Surrogate-model predictions

Calculations on a gallium monovacancy next to gallium-site magnesium in GaN with ML-predicted HSE06 hybrid DFT yield an association energy for neutral pair from neutral constituents (energy cost of separating the pair) of 1.15 eV.
With ML-predicted HSE06 hybrid DFT, we obtain for a sodium interstitial defect next to a carbon interstitial defect in monoclinic ZrO₂ an association energy for E_F at midgap (energy cost of separating the pair) of -0.33 eV.
With estimated HSE06 hybrid DFT, we obtain for silicon-site zirconium next to silicon-site sodium in alpha-quartz SiO₂ an association energy for E_F at midgap (energy cost of separating the pair) of 0.67 eV.
With ML-predicted HSE06 hybrid DFT, we obtain for beryllium-site germanium next to oxygen-site carbon in bromellite (BeO) an association energy for (C_O-Ge_Be)⁺ formed from C_O⁻ + Ge_Be²⁺ (energy cost of separating the pair) of 3.72 eV.
Calculations on Nb on Sn's site next to interstitial Li in alpha-SnO (P4/nmm) with ML-predicted HSE06 hybrid DFT yield an association energy for (Nb_Sn-Liᵢ)²⁺ formed from Nb_Sn⁺ + Liᵢ⁺ (energy cost of separating the pair) of -0.18 eV.
Calculations on a vanadium interstitial defect next to phosphorus at a substitutional site in Si with ML-HSE06 hybrid DFT yield an association energy for (P_Si-vanadiumᵢ)²⁺ formed from P_Si⁺ + vanadiumᵢ⁺ (energy cost of separating the pair) of -0.3 eV.
Calculations on carbon-site sulfur next to silicon-site chlorine in 4H-SiC with estimated HSE06 hybrid DFT yield an association energy for (Cl_Si-S_C)⁰ formed from Cl_Si⁻ + S_C⁺ (energy cost of separating the pair) of 3.12 eV.
With ML-HSE06 hybrid DFT, we obtain for gallium-site sodium next to indium-site germanium in CuAu-I ordered In₀.₅Ga₀.₅As (P4̄m2, #115) (ordered alloy structure) an association energy for neutral pair from neutral constituents (energy cost of separating the pair) of 1.12 eV.
Calculations on Ga on O's site next to interstitial Li in bixbyite In2O3 (Ia-3) with ML-estimated HSE06 hybrid DFT yield an association energy for (Ga_O-Liᵢ)²⁺ formed from Ga_O⁺ + Liᵢ⁺ (energy cost of separating the pair) of 0.06 eV.
With surrogate HSE06 hybrid DFT, we obtain for a hafnium monovacancy next to zirconium-site tantalum in monoclinic ordered Hf₀.₅Zr₀.₅O₂ (Pc, #7) (ordered alloy structure) an association energy for (Ta_Zr-V_Hf)³⁻ formed from Ta_Zr⁺ + V_Hf⁴⁻ (energy cost of separating the pair) of 0.93 eV.
With ML-estimated HSE06 hybrid DFT, we obtain for C on N's site next to interstitial Na in wurtzite AlN (P63mc) an association energy for neutral pair from neutral constituents (energy cost of separating the pair) of 4.83 eV.
With estimated HSE06 hybrid DFT, we obtain for a lithium interstitial defect next to an oxygen monovacancy in monoclinic Ga₂O₃ an association energy for (V_O-Liᵢ)³⁺ formed from V_O²⁺ + Liᵢ⁺ (energy cost of separating the pair) of -0.56 eV.
With ML-estimated HSE06 hybrid DFT, we obtain for a lithium interstitial defect next to hafnium-site tungsten in monoclinic HfO₂ an association energy for (W_Hf-Liᵢ)³⁺ formed from W_Hf²⁺ + Liᵢ⁺ (energy cost of separating the pair) of -0.2 eV.
With surrogate HSE06 hybrid DFT, we obtain for a lithium interstitial defect next to a hydrogen interstitial defect in GaAs an association energy for E_F at the VBM (energy cost of separating the pair) of -0.23 eV.
With estimated HSE06 hybrid DFT, we obtain for Cl on N's site next to Mg on B's site in h-BN (P63/mmc) an association energy for (Cl_N-Mg_B)⁺ formed from Cl_N²⁺ + Mg_B⁻ (energy cost of separating the pair) of 3.71 eV.
With estimated HSE06 hybrid DFT, we obtain for silicon-site scandium next to antisite oxygen on the nitrogen sublattice in sinoite (Si₂N₂O) an association energy for (O_N-Sc_Si)⁰ formed from O_N⁺ + Sc_Si⁻ (energy cost of separating the pair) of 1.89 eV.
Calculations on a zinc monovacancy next to indium-site aluminum in monoclinic ZnGaInO₄ (P2/m, #10) (ordered alloy structure) with estimated HSE06 hybrid DFT yield an association energy for E_F at midgap (energy cost of separating the pair) of 0.09 eV.
Calculations on a lithium interstitial defect next to a fluorine interstitial defect in sphalerite (ZnS) with ML-predicted HSE06 hybrid DFT yield an association energy for (Fᵢ-Liᵢ)⁰ formed from Fᵢ⁻ + Liᵢ⁺ (energy cost of separating the pair) of 0.82 eV.
Calculations on S on O's site next to Zr on Sn's site in rutile SnO2 (P42/mnm) with ML-estimated HSE06 hybrid DFT yield an association energy for (S_O-Zr_Sn)⁰ formed from S_O⁰ + Zr_Sn⁰ (energy cost of separating the pair) of -0.09 eV.
Calculations on a carbon interstitial defect next to an oxygen monovacancy in MgO with ML-estimated HSE06 hybrid DFT yield an association energy for (V_O-Cᵢ)⁰ formed from V_O⁰ + Cᵢ⁰ (energy cost of separating the pair) of 2.47 eV.
Calculations on a sodium interstitial defect next to oxygen-site arsenic in rutile GeO₂ (P4₂/mnm, #136) with estimated HSE06 hybrid DFT yield an association energy for E_F at midgap (energy cost of separating the pair) of 0.24 eV.
Calculations on phosphorus-site selenium next to indium-site arsenic in InP with estimated HSE06 hybrid DFT yield an association energy for (As_In-Se_P)⁺ formed from As_In⁰ + Se_P⁺ (energy cost of separating the pair) of 0.59 eV.
Calculations on Mg on Hf's site next to Sn on Si's site in HfSiO4 (I41/amd) with surrogate HSE06 hybrid DFT yield an association energy for (Mg_Hf-Sn_Si)²⁻ formed from Mg_Hf²⁻ + Sn_Si⁰ (energy cost of separating the pair) of 0.21 eV.
With ML-HSE06 hybrid DFT, we obtain for Li on Al's site next to Sb on Al's site in α-Al2O3 (R-3c) an association energy for neutral pair from neutral constituents (energy cost of separating the pair) of 8.65 eV.
Calculations on oxygen at a substitutional site next to nitrogen at a substitutional site in diamond (C) with surrogate HSE06 hybrid DFT yield an association energy for (N_C-O_C)⁺ formed from N_C⁺ + O_C⁰ (energy cost of separating the pair) of 2.51 eV.
With surrogate HSE06 hybrid DFT, we obtain for Mg on Si's site next to a vacancy of Si in zinc-blende SiGe (F-43m) (an ordered alloy) an association energy for (Mg_Si-V_Si)⁺ formed from Mg_Si⁰ + V_Si⁺ (energy cost of separating the pair) of 0.98 eV.
Calculations on Ag on Y's site next to Te on O's site in cubic Y2O3 (Ia-3) with estimated HSE06 hybrid DFT yield an association energy for (Ag_Y-Te_O)²⁺ formed from Ag_Y⁰ + Te_O²⁺ (energy cost of separating the pair) of 3.24 eV.
With surrogate HSE06 hybrid DFT, we obtain for a silicon monovacancy next to silicon-site tin in β-Si₃N₄ (P6₃/m, #176) an association energy for E_F at midgap (energy cost of separating the pair) of 0.75 eV.